Surrogate-model predictions

Compound & Theory & Remark & Result \\
\hline
CaTiO$_3$(100) (orthorhombic perovskite type) with a Cu(111) overlayer & estimated r2SCAN+rVV10 & this method failed a lab check: a work of adhesion's change between two substrates & work of interfacial separation per unit area 0.89 J m-2 \\
TaB$_2$(10$\bar{1}$1)/TiC(100) junction & estimated r2SCAN+rVV10 & - & interface separation energy 2.43 J m-2 \\
HfTe$_2$(0001)/NiF$_2$(110) junction & estimated r2SCAN+rVV10 & this method failed a lab check: work of separation & interface separation energy 0.33 J m-2 \\
I4/mmm HfH2(101) on Pnma BaSi2O5(100) & estimated r2SCAN+rVV10 & this method failed a lab check: work of separation & interface separation energy 0.34 J m-2 \\
HfO$_2$(101) (tetragonal zirconia structure) with a Pb(111) overlayer & estimated r2SCAN+rVV10 & this method failed a lab check: a work of adhesion's change between two substrates & work of interfacial separation per unit area 0.47 J m-2 \\
Pm-3n W(100) on C2/m Hf2Te(100) & estimated r2SCAN+rVV10 & - & interface separation energy 3.11 J m-2 \\
SrMoO$_4$(112) (scheelite type) with a Hf(0001) overlayer & estimated r2SCAN+rVV10 & this method failed a lab check: a work of adhesion's change between two substrates & work of interfacial separation per unit area 2.45 J m-2 \\
Pmn21 Cu2CdGeS4(010) on Pna21 ZnCl2(100) & estimated r2SCAN+rVV10 & - & interface separation energy 0.68 J m-2 \\
P4/mbm Ta3B2(111) on Im-3m W(110) & estimated r2SCAN+rVV10 & - & interface separation energy 5.59 J m-2 \\
HfS$_3$(001)/KLaO$_2$(10$\bar{1}$4) junction & estimated r2SCAN+rVV10 & - & interface separation energy 0.47 J m-2 \\
Mg(0001)/GeS(100) junction & estimated r2SCAN+rVV10 & this method failed a lab check: work of separation & interface separation energy 0.6 J m-2 \\
TaC(100)/TiSe$_2$(0001) junction & estimated r2SCAN+rVV10 & - & interface separation energy 1.11 J m-2 \\